Q: What does ML-r2SCAN+rVV10 give for Dy8NbTl2Hg2Se6 (Pm, no. 6)?
A: The ε″(633 nm) is 12.4.

Task: estimate the ML-r2SCAN result for Y6CP2Te3 (C2/m).
Answer: ε″(633 nm) 5.9

Task: estimate the ML-r2SCAN result for IrSrPd4Ga2 (P4/mmm, no. 123).
Answer: ε″(633 nm) 20.6

Task: estimate the ML-r2SCAN result for V4Ni5 (I4/mmm, no. 139).
Answer: ε″(633 nm) 38.3